- amorphous Bi59Co20Fe21 oxide: ML-r2SCAN+rVV10 (remark: a learned potential made the glass) energy of formation from the elements -1.49 eV per atom
- a-AgSe (atomic ratio Ag:Se = 71:29): ML-r2SCAN+rVV10 (remark: a learned potential made the glass) energy of formation from the elements -0.04 eV per atom
- a-Al17.4Si12.3Ca9.9O60.5: ML-r2SCAN+rVV10 (remark: a learned potential made the glass) energy of formation from the elements -3.21 eV per atom
- a-SbSeS (atomic ratio Sb:Se:S = 65:31:4): ML-r2SCAN+rVV10 (remark: a learned potential made the glass) energy of formation from the elements -0.04 eV per atom
- a-Si28.2Al3.8B2.4O65.6: ML-r2SCAN+rVV10 (remark: a learned potential made the glass) energy of formation from the elements -2.95 eV per atom
- a-Hf17.7Ta10.7Ge3.2O68.5: ML-r2SCAN+rVV10 (remark: a learned potential made the glass) energy of formation from the elements -3.27 eV per atom
- a-Ta15.4Nb6.8Zr4.1Hf3.3O70.4: ML-r2SCAN+rVV10 (remark: a learned potential made the glass) energy of formation from the elements -3.13 eV per atom
- a-La25.7Ba17.9O56.4: ML-r2SCAN+rVV10 (remark: a learned potential made the glass) energy of formation from the elements -3.32 eV per atom
- a-GeSbTe (atomic ratio Ge:Sb:Te = 71:8:21): ML-r2SCAN+rVV10 (remark: a learned potential made the glass) energy of formation from the elements 0.16 eV per atom
- amorphous W49Fe27P17B7: ML-DFT (r2SCAN) (remark: a learned potential made the glass) energy of formation from the elements 0.10 eV per atom
- a-In19Zn9.5Sn8.7Hf2.4O60.3: ML-r2SCAN+rVV10 (remark: a learned potential made the glass) energy of formation from the elements -1.87 eV per atom
- amorphous Ti31Ba30Si24Hf15 oxide: ML-r2SCAN+rVV10 (remark: a learned potential made the glass) energy of formation from the elements -3.36 eV per atom
- amorphous Fe82P7Zr11: ML-DFT (r2SCAN) (remark: a learned potential made the glass) energy of formation from the elements -0.02 eV per atom
- amorphous Hf56Ta21Zr16Al7 oxide: ML-r2SCAN+rVV10 (remark: a learned potential made the glass) energy of formation from the elements -3.53 eV per atom
- a-Ga22.2Hf14.8O63: ML-r2SCAN+rVV10 (remark: a learned potential made the glass) energy of formation from the elements -2.74 eV per atom
- amorphous Nb39H39Fe16Zr6 at 1.940 g/cm³: ML-r2SCAN+rVV10 (remark: a learned potential made the glass) energy of formation from the elements -0.03 eV per atom
- a-InGeSe (atomic ratio In:Ge:Se = 22:43:35): ML-r2SCAN+rVV10 (remark: a learned potential made the glass) energy of formation from the elements -0.18 eV per atom
- a-Zr17.5Y14Ta3.5O64.9: ML-r2SCAN+rVV10 (remark: a learned potential made the glass) energy of formation from the elements -3.70 eV per atom
- amorphous Sb44Sn39Si14Ta3 oxide: ML-r2SCAN+rVV10 (remark: a learned potential made the glass) energy of formation from the elements -1.80 eV per atom
- a-Zn37.8Ge4.7In4.2O53.4: ML-r2SCAN+rVV10 (remark: a learned potential made the glass) energy of formation from the elements -1.60 eV per atom
- amorphous Lu56Co23B21 oxide: ML-r2SCAN+rVV10 (remark: a learned potential made the glass) energy of formation from the elements -3.12 eV per atom
- a-AlSiB (atomic ratio Al:Si:B = 28:44:28): ML-r2SCAN+rVV10 (remark: a learned potential made the glass) energy of formation from the elements 0.13 eV per atom
- amorphous Hf85Ni10Ta5: ML-DFT (r2SCAN) (remark: a learned potential made the glass) energy of formation from the elements 0.04 eV per atom
- amorphous Fe51Hf19B19Co11: ML-DFT (r2SCAN) (remark: a learned potential made the glass) energy of formation from the elements -0.08 eV per atom